A fitted model's guesses for materials that may not exist (not calculations).

Q: What does ML-HSE06 give for Pm(W) in MoS₄W [Amm2] (remark: further charges may be stable; 4f levels left out)?
A: The ε(0/-) − Ev is 0.1 eV.